None of the values below was calculated or measured; each is a machine-learned estimate of what the named method would yield. Some random noise has been added.

The estimated HSE06 functional places the pair binding energy (neutral charge states, negative if unbound) for C at an interstitial site as a nearest neighbour of Ba substituting for Si in SiGe, ordered as zinc blende (the real alloy is random) at 1.53 eV.
The estimated HSE06 value of the capture energy (drop in energy on adding one neutral interstitial to the neutral cluster) for the vacancy-centred In3V cluster in germanium after capturing one Ta atom in an interstitial position is 2.2 eV.
Result for a complex of La occupying one Ge site and a vacant Si site at nearest-neighbour separation in SiGe, estimated HSE06 level, binding energy (energy released when two neutral defects form a neutral pair): 3.1 eV.
What does estimated HSE06 give for the association energy (energy released on pairing, with all species neutral) of a single Na interstitial in the first coordination shell of substitutional Na on the Ge site in Ge? 1.7 eV.
The estimated HSE06 value of the binding energy (neutral pair relative to its separate neutral parts, positive if bound) for an extra Cr atom between lattice sites directly beside an interstitial Ag atom in SiGe, ordered as zinc blende (the real alloy is random) is 0.88 eV.
The estimated HSE06 data give the pair dissociation energy (energy needed to split the neutral pair into isolated neutral defects) for the nearest-neighbour pair of one Pt atom in an interstitial position and the Pd-on-Si substitution in silicon as 2.2 eV.
Method: estimated HSE06; property: binding energy of the added interstitial; structure: interstitial Nb bound to a cluster of four In substituted next to a vacancy in germanium (remark: all defects neutral); value: about 1.6 eV.
In this work, the defect-pair binding energy (all species neutral, positive for attraction) for the nearest-neighbour pair of substitutional Be on the Ge site and Cd occupying one Ge site in SiGe, ordered as zinc blende (the real alloy is random) at the estimated HSE06 level is 0.83 eV.
The value we adopt for the estimated HSE06 pair binding energy of a pair of adjacent defects in germanium comprising the S_i defect and a single Li atom replacing Ge (remark: all defects neutral) is 2.2 eV.
The value we adopt for the estimated HSE06 defect-defect binding energy of Pt substituting for Si in the first coordination shell of substitutional W on the Ge site in SiGe, ordered as zinc blende (the real alloy is random) (remark: all defects neutral) is 0.8 eV.
